Surrogate-model predictions

C2/c Ta6S(001) on I4/mmm Pt2Si(101) / ML-r²SCAN+rVV10 / W_sep 4.2 J/m2
P4/nmm AgLaOS(102) on P-3m1 CaMg2Sb2(0001) / ML-r²SCAN+rVV10 / W_sep 1.11 J/m2
Rh(111) on RuB2(110) (ruthenium diboride structure) / ML-r²SCAN+rVV10 (remark: this method has passed no lab check, and failed one on pairs that react) / W_sep 4.53 J/m2
tetragonal Hf2Ge(101)/tetragonal Ba2ZnN2(110) interface / ML-r²SCAN+rVV10 (remark: this method failed a lab check: work of separation) / W_sep 1.97 J/m2
Sn(100)/MgB2(10−11) / ML-r²SCAN+rVV10 (remark: this method has passed no lab check, and failed one on pairs that react) / W_sep 1.59 J/m2
tetragonal Nb5Si3(100)/hexagonal Tc(10-11) interface / ML-r²SCAN+rVV10 / W_sep 4.84 J/m2
Im-3m W(110) on Pnma CaZrO3(010) / ML-r²SCAN+rVV10 (remark: this method failed a lab check: work of separation) / W_sep 1.9 J/m2
Pm-3m NbO(100) on P6/mmm YCu5(0001) / ML-r²SCAN+rVV10 / W_sep 3.19 J/m2
D019 Ti3Al(0001)/hexagonal NdGa2(0001) interface / ML-r²SCAN+rVV10 / W_sep 3.18 J/m2
RuAl(110) on Sr-ended SrHfO3(010) (orthorhombic perovskite structure) / ML-r²SCAN+rVV10 (remark: this method failed a lab check: a work of adhesion's change between two substrates) / W_sep 0.95 J/m2
orthorhombic Ni3B(011)/t-ZrO2(001) interface / ML-r²SCAN+rVV10 (remark: this method failed a lab check: work of separation) / W_sep 1.71 J/m2
NaCl-type NdN(100)/orthorhombic Gd3GaO6(110) interface / ML-r²SCAN+rVV10 / W_sep 1.39 J/m2
cubic LaSn3(110)/TiAl3-type NbGa3(112) interface / ML-r²SCAN+rVV10 / W_sep 1.64 J/m2
B1 ThSe(100)/cubic ZrRh3(110) interface / ML-r²SCAN+rVV10 / W_sep 3.4 J/m2
Au(001)/Ti-terminated CaTiO3(010) / ML-r²SCAN+rVV10 (remark: this method failed a lab check: a work of adhesion's change between two substrates) / W_sep 0.86 J/m2
Imma SiB3(010) on P-62m SrAs(10-10) / ML-r²SCAN+rVV10 / W_sep 2.13 J/m2